compound & theory & remark & Young's modulus [GPa] \\
\hline
amorphous Co$_{46}$Nb$_{29}$Si$_{25}$ & ML-DFT (r2SCAN) & a learned potential made the glass; the modulus is about 15% above a fully relaxed glass's & 186 \\
amorphous Ca$_{73}$La$_{21}$B$_{6}$ & ML-DFT (r2SCAN) & a learned potential made the glass; the modulus is about 15% above a fully relaxed glass's & 18.9 \\
amorphous 40Al$_{2}$O$_{3}$–20Li$_{2}$O–40SrO (mol%) & ML-r²SCAN+rVV10 & a learned potential made the glass & 84 \\
amorphous 92.3Al$_{2}$O$_{3}$–7.7HfO$_{2}$ (mol%) & ML-r²SCAN+rVV10 & a learned potential made the glass & 164 \\
amorphous Co74B19Zr7 & ML-DFT (r2SCAN) & a learned potential made the glass; the modulus is about 15% above a fully relaxed glass's & 170 \\
amorphous Ga35Te22Se43 & ML-r²SCAN+rVV10 & a learned potential made the glass & 29.8 \\
amorphous 93.6ZnO–6.4Ga$_{2}$O$_{3}$ (mol%) & ML-r²SCAN+rVV10 & a learned potential made the glass & 89 \\
amorphous Lu57Ti43 oxide & ML-r²SCAN+rVV10 & a learned potential made the glass & 121 \\
amorphous Nb88Sn7Zn5 oxide & ML-r²SCAN+rVV10 & a learned potential made the glass & 69 \\
amorphous Sn6Se62Te32 & ML-r²SCAN+rVV10 & a learned potential made the glass & 15.8 \\
amorphous 63SiO$_{2}$–26B$_{2}$O$_{3}$–11Al$_{2}$O$_{3}$ (mol%) & ML-r²SCAN+rVV10 & a learned potential made the glass & 51.4 \\
amorphous As$_{12}$Se$_{48}$Te$_{40}$ & ML-r²SCAN+rVV10 & a learned potential made the glass & 16.3 \\
amorphous Sn50W30H20 at 2.407 g/cm³ & ML-r²SCAN+rVV10 & a learned potential made the glass & 97 \\
amorphous 81SnO$_{2}$–19ZrO$_{2}$ (mol%) & ML-r²SCAN+rVV10 & a learned potential made the glass & 130 \\
amorphous Si$_{0.46}$Al$_{0.3}$Ca$_{0.24}$O$_{0.772}$N$_{0.559}$ & ML-r²SCAN+rVV10 & a learned potential made the glass & 131 \\
amorphous 43.3Al$_{2}$O$_{3}$–50.7ZnO–6Ga$_{2}$O$_{3}$ (mol%) & ML-r²SCAN+rVV10 & a learned potential made the glass & 122 \\
amorphous Zr$_{58}$Co$_{33}$Ni$_{9}$ & ML-DFT (r2SCAN) & a learned potential made the glass; the modulus is about 15% above a fully relaxed glass's & 81 \\
amorphous Ni (mass density 2.799 g cm⁻³) & ML-r²SCAN+rVV10 & a learned potential made the glass & 212 \\
amorphous 69.4Al$_{2}$O$_{3}$–15.7La$_{2}$O$_{3}$–14.8SiO$_{2}$ (mol%) & ML-r²SCAN+rVV10 & a learned potential made the glass & 119 \\
amorphous Si66Ca24Y10 oxynitride with 40% N & ML-r²SCAN+rVV10 & a learned potential made the glass & 114 \\
amorphous Co61Fe24B15 & ML-DFT (r2SCAN) & a learned potential made the glass; the modulus is about 15% above a fully relaxed glass's & 169 \\
amorphous C93H7 at 3.035 g/cm³ & ML-r²SCAN+rVV10 & a learned potential made the glass & 673 \\
amorphous Si$_{8}$Ge$_{4}$Te$_{88}$ & ML-r²SCAN+rVV10 & a learned potential made the glass & 18.4 \\
amorphous Ta48Zr30Ti22 oxide & ML-r²SCAN+rVV10 & a learned potential made the glass & 108 \\